Calculated results with some random noise added

With approximate HSE06, we obtain for a vacancy of O next to a vacancy of O in alpha-SnO a binding energy associated with v_O(0) + v_O(0) → v_O–v_O(0) of 0.43 eV. With approximate HSE06, we obtain for a complex of a vacancy on the O sublattice and Y at a site normally held by Hf at nearest-neighbour separation in HfO2 (Pca21) a stabilization energy of the pair in Y_Hf(0) + v_O(+2) → Y_Hf–v_O(+2) of 0.66 eV. Calculations on one H atom in an interstitial position with an extra H atom between lattice sites as its nearest neighbour in In0.5Ga0.5As, with In and Ga in alternate (001) planes (the real alloy is mostly random) with approximate HSE06 yield a binding energy (positive if they attract) (between neutral defects) of 0.99 eV. Calculations on C on B's site next to C on N's site in h-BN with approximate HSE06 yield a binding energy, neutral complex from neutral partners of 4.11 eV. Calculations on substitutional Al on the Si sublattice paired with N in place of one O atom in zircon, ZrSiO4 with approximate HSE06 yield a binding energy when E_F lies at the host's own trapped electron's level of -0.87 eV. Calculations on a complex of O on the C site and S replacing a C atom in 4H-SiC (P63mc) with approximate HSE06 yield a binding energy in the neutral charge state of 1.05 eV. With approximate HSE06, we obtain for the Sc-on-Zr substitution next to the Cl_O substitutional defect in baddeleyite (ZrO2) a binding energy (Fermi level at mid-gap) of 0.91 eV. With approximate HSE06, we obtain for a single Be atom replacing B in the first coordination shell of Be substituting for B in zinc-blende BAs a fixed-charge binding energy for Be_B(-1) + Be_B(-1) + 2 h⁺ → Be_B–Be_B(0) of 0.59 eV. Calculations on a nearest-neighbor pair of nitrogen in place of one carbon atom and an Al_C substitution in diamond with approximate HSE06 yield an energy gain upon Al_C(-1) + N_C(+1) → Al_C–N_C(0) of 2.54 eV. Calculations on the Ga_As-Se_As complex in zinc-blende GaAs (F-43m) with approximate HSE06 yield a binding energy, neutral complex from neutral partners of 1.06 eV. With approximate HSE06, we obtain for Mg at a site normally held by Sc in the first coordination shell of N on the O sublattice in cubic Sc2O3 (Ia-3) (remark: Mg_Sc–N_O(+4) can rearrange into a lower defect; the host may rearrange around Mg_Sc–N_O(+4)) a binding energy associated with Mg_Sc(0) + N_O(+4) → Mg_Sc–N_O(+4) of 1.57 eV. With approximate HSE06, we obtain for substitutional Cu on the Zn sublattice beside Cl substituting for O in wurtzite ZnO an energy released by the reaction Cl_O(+1) + Cu_Zn(0) → Cl_O–Cu_Zn(+1) of 0.52 eV. Calculations on cadmium substituting for gallium next to a missing gallium atom in wurtzite GaN with approximate HSE06 (remark: Cd_Ga–v_Ga(+1) can rearrange into a lower defect; the host may rearrange around Cd_Ga–v_Ga(+1); Cd_Ga–v_Ga can rearrange into a lower defect) yield an energy lowering upon pairing, Cd_Ga(0) + v_Ga(+1) → Cd_Ga–v_Ga(+1) of 1.68 eV. With approximate HSE06, we obtain for substitutional Sn on the Si sublattice beside As on the Si site in α-quartz SiO2 a binding energy (positive if they attract) (between neutral defects) of 0.13 eV. Calculations on a nearest-neighbor pair of tungsten at a hafnium site and substitutional aluminum on the hafnium sublattice in Hf0.5Zr0.5O2 in hafnia's polar orthorhombic form, with Hf and Zr in alternate (001) planes with approximate HSE06 (remark: some electrons of Al_Hf–W_Hf(-5) may be the host's own; Al_Hf–W_Hf(-5) may not be converged; some electrons of W_Hf(-6) may be the host's own; W_Hf(-6) may not be converged; the host may rearrange around W_Hf(-6)) yield a pair binding energy for a Fermi level at the conduction band's bottom of -0.21 eV. Calculations on calcium replacing an aluminum atom beside calcium replacing an aluminum atom in wurtzite AlN with approximate HSE06 yield a binding energy of the 0 complex of 0.07 eV. Calculations on Ge occupying one Y site with Ca occupying one Y site as its nearest neighbour in bixbyite Y2O3 with approximate HSE06 (remark: the host may rearrange around Ca_Y(+1)) yield a binding energy with the Fermi level at the host's own trapped hole's level of 0.98 eV. With approximate HSE06, we obtain for Fe on Ga's site next to Zn on Ga's site in β-Ga2O3 a binding energy (positive if they attract) (Fermi level at mid-gap) of -0.15 eV. Calculations on the Zn_Si-C_i pair in silicon with approximate HSE06 (remark: Zn_Si–C_i(+1) can rearrange into a lower defect; Zn_Si–C_i(+1) has rearranged away from the named sites; the host may rearrange around Zn_Si–C_i(+1); Zn_Si–C_i can rearrange into a lower defect) yield an equilibrium binding energy at the valence band's top of 1.73 eV. Calculations on B on Si's site next to Si on Hf's site in hafnon (HfSiO4) with approximate HSE06 yield a binding energy for all-neutral constituents of 1.89 eV. Calculations on the F_O-Hf_Al pair in alpha-Al2O3 (R-3c) with approximate HSE06 yield a binding energy (positive if they attract) (F_O(-1) + Hf_Al(-1) → F_O–Hf_Al(-2)) of 2.22 eV. With approximate HSE06, we obtain for Cl on the Se sublattice next to P substituting for Se in 2H-WSe2 (P63/mmc) a binding energy (positive if they attract) (Cl_Se(+1) + P_Se(-1) → Cl_Se–P_Se(0)) of 0.09 eV. Calculations on a tellurium vacancy next to a vacancy on the tellurium site in zinc-blende CdTe (F-43m) with approximate HSE06 yield a fixed-charge binding energy (q = +4) of -0.86 eV.